Compound  Symmetry  System  Functional  Result
PBO$_4$  I4$_1$/amd  (110) surface plane, from the bulk band edges  ML-DFT (r2SCAN)  ionization potential 9.7 eV
In$_2$GaN$_3$  I$\bar{4}$2d  -  ML-DFT (r2SCAN)  mean linear thermal expansion at 300 K 4 ppm/K